# Machine-learning estimates for real and hypothetical materials (not calculations)

crystal, symmetry, theory, static relative permittivity
SrMoON2, Pna2_1, ML-r²SCANh, 30
Mg2Ge5N8, P2_1/m, ML-r2SCAN, 11
LiYP4O12, C2/c, ML-r2SCAN, 6.0
Mg3GaN3, P63/m, ML-r2SCAN, 13